{"formula": "PtAgIn₄", "sg": "P2₁/c, no. 14", "xc": "ML-r2SCAN", "Drude plasma energy ħΩ_p [eV]": 5.58}
{"formula": "CoPo₂", "sg": "Pnnm, no. 58", "xc": "ML-r2SCAN", "Drude plasma energy ħΩ_p [eV]": 3.27}
{"formula": "Ni₃Sb₂SeO₃", "sg": "R3̄m, no. 166", "xc": "ML-r²SCAN+rVV10", "Drude plasma energy ħΩ_p [eV]": 3.84}
{"formula": "Rh2ZnGe", "sg": "Cmcm", "xc": "ML-r2SCAN", "Drude plasma energy ħΩ_p [eV]": 4.93}
{"formula": "Ti₂MnRh₄P₃", "sg": "P4̄m2, no. 115", "xc": "ML-r2SCAN", "Drude plasma energy ħΩ_p [eV]": 1.97}
{"formula": "YScGeSe", "sg": "R3m, no. 160", "xc": "ML-r2SCAN", "Drude plasma energy ħΩ_p [eV]": 2.16}
{"formula": "TiTaTe4", "sg": "P-3m1", "xc": "ML-r²SCAN+rVV10", "Drude plasma energy ħΩ_p [eV]": 3.27}
{"formula": "Ta₃Cu", "sg": "Pm3̄n, no. 223", "xc": "ML-r²SCAN, from the Fermi surface", "mean intraband plasma frequency [eV]": 4.13}
{"formula": "Fe2Pd4Cu3", "sg": "C2/m", "xc": "ML-r2SCAN", "Drude plasma energy ħΩ_p [eV]": 5.18}
{"formula": "Fe₂RuPd₉", "sg": "P4/mmm, no. 123", "xc": "ML-r2SCAN", "Drude plasma energy ħΩ_p [eV]": 4.27}
{"formula": "CrBe4Al", "sg": "P63mc", "xc": "ML-r2SCAN", "Drude plasma energy ħΩ_p [eV]": 2.76}
{"formula": "MgMn", "sg": "P2/m", "xc": "ML-r2SCAN", "Drude plasma energy ħΩ_p [eV]": 3.26}